Estimated by a model fitted to DFT

Calculations on the Re(Ga)–Be(In) pair in CuAu-type InGaAs2 (atomically ordered alloy) with surrogate HSE06 yield a binding energy (Fermi energy at the valence band edge, energy cost of separating the pair) of 0.47 eV.

Calculations on the Ca(Hf)–Be(Hf) pair in o-hafnium(IV) oxide [Pca2_1] with ML-HSE06 yield a binding energy ((Be(Hf)-Ca(Hf))^4- formed from Be(Hf)^2- + Ca(Hf)^2-, energy cost of separating the pair) of -0.31 eV.

With ML-predicted HSE06, we obtain for Sn on Al's site next to interstitial Cl in wurtzite AlN [P63mc] (remark: shallow levels aren't counted) an ε(2+/+) − Ev of 2.41 eV.

Calculations on the P(Si)–Ag(Si) pair in α-quartz silicon(IV) oxide [P3_221] with surrogate HSE06 yield a binding energy (Fermi energy at the conduction band edge, energy cost of separating the pair) of -0.39 eV.

With estimated HSE06, we obtain for P on O's site next to Y on Ge's site in rutile GeO2 [P42/mnm] (remark: shallow levels aren't counted) an ε(0/-) − Ev of 2.13 eV.

With ML-HSE06, we obtain for As on N's site next to interstitial K in wurtzite GaN [P63mc] a binding energy (neutral pair from neutral constituents, energy cost of separating the pair) of 0.19 eV.

With ML-HSE06, we obtain for the O(As)–I(As) pair in zincblende gallium monoarsenide a binding energy (neutral pair from neutral constituents, energy cost of separating the pair) of 1.48 eV.

With surrogate HSE06, we obtain for the Be(i)–N(C) pair in 4H-carborundum [P6_3mc] (remark: shallow levels aren't counted) an ε(+/0) − Ev of 3.11 eV.